Estimated by a model fitted to DFT

{"formula": "Al2O3", "sg": "#12", "case": "Ru hopping between interstitial positions, θ-phase, q=+4", "xc": "surrogate r2SCAN", "migration barrier [eV]": 1.96}